Approximate values: calculated results with some random noise added.

For a pair made of a substitutional Be atom and a substitutional Ge atom (Be_C–Ge_C) in cubic diamond (C), the approximate r²SCAN lowest total energy found for defects 3.56 Å apart minus that of the nearest pair in the -2 charge state is -1.39 eV.
The short answer is that the approximate r²SCAN lowest total energy found for defects 4.5 Å apart minus that of the nearest pair in the -4 charge state for a pair made of Li incorporated on the Ga sublattice and Li incorporated on the Ga sublattice (Li_Ga–Li_Ga) in wurtzite GaN (P6₃mc) (remark: Li_Ga–Li_Ga(-4) may not be converged) is about -0.72 eV.
Entry for F on S's site next to P on S's site in 2H-MoS2 (P63/mmc): approximate r²SCAN lowest total energy found for defects 4.44 Å apart minus that of the nearest pair in the 0 charge state = 0.07 eV.
Checked the approximate r²SCAN lowest total energy found for defects 4.6 Å apart minus that of the nearest pair in the -2 charge state for a pair made of La incorporated on the Hf sublattice and N incorporated on the O sublattice (La_Hf–N_O) in monoclinic HfO₂ (P2₁/c) and got about -0.1 eV.
This section concerns a pair made of P incorporated on the N sublattice and the Ga vacancy (P_N–V_Ga) in wurtzite GaN (P6₃mc) (remark: P_N–v_Ga can rearrange into a lower defect), whose lowest total energy found for defects 3.73 Å apart minus that of the nearest pair in the -3 charge state in approximate r²SCAN is 1.41 eV.
Entry for a pair made of F incorporated on the O sublattice and La incorporated on the Hf sublattice (F_O–La_Hf) in ferroelectric orthorhombic HfO₂: approximate r²SCAN lowest total energy found for defects 3.26 Å apart minus that of the nearest pair in the 0 charge state = 0.2 eV.
Next is a pair made of Ba incorporated on the Hf sublattice and Nb incorporated on the Hf sublattice (Ba_Hf–Nb_Hf) in baddeleyite-type HfO₂, where approximate r²SCAN puts the lowest total energy found for defects 4.54 Å apart minus that of the nearest pair in the -1 charge state at about 0.44 eV.
Turning to a pair made of P incorporated on the S sublattice and P incorporated on the S sublattice (P_S–P_S) in 2H-MoS₂ (remark: P_S–P_S(-2) has its parts in two layers), the approximate r²SCAN lowest total energy found for defects 4.44 Å apart minus that of the nearest pair in the -2 charge state amounts to about 0.29 eV.
Modelling a germanium–oxygen divacancy (V_Ge–V_O) in rutile GeO₂ (remark: v_Ge–v_O can rearrange into a lower defect) with approximate r²SCAN, one finds that the lowest total energy found for defects 4.33 Å apart minus that of the nearest pair in the -2 charge state is about 1.40 eV.
The approximate r²SCAN data give the lowest total energy found for defects 2.99 Å apart minus that of the nearest pair in the +2 charge state for a pair made of C incorporated on the B sublattice and S incorporated on the N sublattice (C_B–S_N) in c-BN (remark: C_B–S_N can rearrange into a lower defect) as about 0.19 eV.
The predicted lowest total energy found for defects 4.17 Å apart minus that of the nearest pair in the +2 charge state for Al on Sc's site next to a vacancy of O in cubic Sc2O3 (Ia-3), using approximate r²SCAN, is 0.77 eV.
Evaluating the lowest total energy found for defects 5.45 Å apart minus that of the nearest pair in the 0 charge state for a pair made of a substitutional B atom and a substitutional N atom (B_Si–N_Si) in c-Si with approximate r²SCAN gives 0.5 eV.
For a pair made of Sn incorporated on the In sublattice and Te incorporated on the As sublattice (Sn_In–Te_As) in CuAu-I ordered GaInAs₂ (P4̄m2, ordered arrangement of the alloy atoms), the lowest total energy found for defects 4.8 Å apart minus that of the nearest pair in the +2 charge state at the approximate r²SCAN level of theory is -0.13 eV.
The approximate r²SCAN data give the lowest total energy found for defects 4.63 Å apart minus that of the nearest pair in the -2 charge state for a pair made of C incorporated on the O sublattice and Ge incorporated on the Zr sublattice (C_O–Ge_Zr) in monoclinic ZrO₂ (P2₁/c) as 1.00 eV.
The table lists the approximate r²SCAN lowest total energy found for defects 4.44 Å apart minus that of the nearest pair in the -1 charge state for a pair made of P incorporated on the S sublattice and Se incorporated on the S sublattice (P_S–Se_S) in molybdenite (MoS₂) (P6₃/mmc) (remark: P_S–Se_S(-1) has its parts in two layers) as about 0.2 eV.
With approximate r²SCAN, the lowest total energy found for defects 4.59 Å apart minus that of the nearest pair in the +3 charge state for a pair made of Hf incorporated on the La sublattice and the O vacancy (Hf_La–V_O) in hexagonal La₂O₃ is 0.82 eV.
If approximate r²SCAN is used for B on Al's site next to S on N's site in wurtzite AlN (P63mc), the resulting lowest total energy found for defects 3.64 Å apart minus that of the nearest pair in the +1 charge state is 1.10 eV.
System: a pair made of Ca incorporated on the Y sublattice and Ge incorporated on the Y sublattice (Ca_Y–Ge_Y) in bixbyite Y₂O₃; functional: approximate r²SCAN; lowest total energy found for defects 5.35 Å apart minus that of the nearest pair in the 0 charge state: about 0.23 eV.
